Estimates for ideal, clean interfaces

Q: What does ML-estimated r2SCAN+rVV10 give for the Ta$_2$N(0001) (P$\bar{3}$1m)/CuInTe$_2$(001) (I$\bar{4}$2d) interface (remark: this method failed a lab check: work of separation)?
A: The work of separation is 2.61 J/m².